Estimates, from a fitted model

# ML-estimated band gap [eV]; ML-estimated thermal conductivity k [W/(m K)]; ML-estimated average volume per atom [Å^3]; ML-estimated formation enthalpy [eV/atom]; ML-estimated bulk modulus [GPa]
Sc2CaTe4, 0.99 1.6 30 -1.5 44.6
Zn2NbAs3, 0.87 4.7 22 -0.36 64
Al2Se1.2Te1.8, 2.49 2.4 30 -0.8 29.9
YKO2, 6.05 6.6 15.9 -3.1 85
DyKTe2 (space group R-3m), 2.30 1.9 35 -1.6 30.1
Ca1.75Sr0.25Sn, 0.81 1.1 33 -0.73 35.2
Ag2InAlSe4, 1.88 0.60 26 -0.59 50.1
Fe0.95Os0.05P4, 0.25 13 14.3 -0.40 135
KBe0.4Co0.6F3, 4.58 2.4 13.3 -3.0 60
CoS4Te, 1.33 2.5 21 -0.24 33.8
ZnSe0.78Te0.22, 2.32 6.0 24 -0.79 62
Sr0.8Ba1.2MgB2O6, 6.52 2.4 12.3 -3.1 85
Ba8Na2Bi4O, 0.27 0.59 38 -1.1 27.5
BN0.9S0.1 (space group P-6m2), 5.36 70 9.8 -1.3 82
Rb1.9Dy2Cu2.1Se5, 1.81 1.0 26 -1.5 38.3
Cd0.97Hg0.03H6C6N4Cl2, 3.66 1.7 12.5 -0.07 12.8
In4FeKO8, 2.47 4.2 13.3 -1.9 145
NaRbO, 3.07 1.7 18.8 -1.3 35.5
Cr2Sb2O9, 2.08 8 11.3 -1.8 133
InClO, 4.07 6.3 19.0 -1.7 37.2
Cs0.04K0.76Fe1.6Se2 (space group I4/m), 0.54 1.8 24 -0.74 21.5
K0.08Na0.92InSe2O6, 4.73 2.0 14.4 -1.4 42.7
Tl2ZnSnSe4, 1.25 0.54 27 -0.52 25.8
Li13P4N10F3, 5.47 3.3 9.4 -1.4 78